Surrogate-model predictions

I-4 ZnIn2Se4(100) on Fm-3m CaSe(100) was studied in surrogate r2SCAN+rVV10, where its work of separation equals 0.3 J/m².
Hf$_{2}$Ge(211) [I4/mcm] on Ta$_{2}$C(0001) [P$\bar{3}$m1] was studied in surrogate r2SCAN+rVV10, where its work of separation equals 4.6 J/m².
W$_{2}$C(101) [Pbcn] on Sc$_{2}$O$_{2}$S(0001) [P6$_{3}$/mmc] was studied in surrogate r2SCAN+rVV10 (remark: this method failed a lab check: work of separation), where its work of separation equals 1.9 J/m².
CaAg(010) [Cmcm] on TiAl$_{3}$(112) [I4/mmm] was studied in surrogate r2SCAN+rVV10, where its work of separation equals 1.5 J/m².
SrAg$_{5}$(10$\bar{1}$0) [P6/mmm] on NdTe(100) [Fm$\bar{3}$m] was studied in surrogate r2SCAN+rVV10, where its work of separation equals 1.1 J/m².
TaMoN(001) [P4/nmm] on Ho(0001) [P6$_{3}$/mmc] was studied in surrogate r2SCAN+rVV10, where its work of separation equals 2.6 J/m².
Pmc21 ScAlN2(100) [wurtzite (11-20)] on F-43m BeS(110) was studied in surrogate r2SCAN+rVV10, where its work of separation equals 0.8 J/m².
I4/mmm MoSi2(101) on Pnma PbCl2(101) was studied in surrogate r2SCAN+rVV10 (remark: this method failed a lab check: work of separation), where its work of separation equals 0.9 J/m².
Within surrogate r2SCAN+rVV10, NiSi$_{3}$P$_{4}$(102) [I$\bar{4}$2m] on AlF$_{3}$(01$\bar{1}$2) [R$\bar{3}$c] is found to have a work of separation of 0.5 J/m².
Within surrogate r2SCAN+rVV10, Mg$_{2}$NF(001) [I4$_{1}$/amd] on NdOCl(001) [P4/nmm] is found to have a work of separation of 0.6 J/m².
AlGaAs$_{2}$(112) [P$\bar{4}$m2] [zincblende (110)] on AlAs(110) [F$\bar{4}$3m] was studied in surrogate r2SCAN+rVV10, where its work of separation equals 1.9 J/m².
Within surrogate r2SCAN+rVV10, Mo$_{2}$B(101) [I4/mcm] on MnPt(001) [P4/mmm] is found to have a work of separation of 4.6 J/m².